Estimates for ideal, clean interfaces

tetragonal Li2CN2(101) on a rhombohedral InSe(0001) substrate
functional: ML-predicted r2SCAN+rVV10
work per unit area to separate the interface into two free surfaces: 0.3 J/m²

Fm-3m Pd(100) on P6422 TaSi2(10-10)
functional: ML-predicted r2SCAN+rVV10
work per unit area to separate the interface into two free surfaces: 4.51 J/m²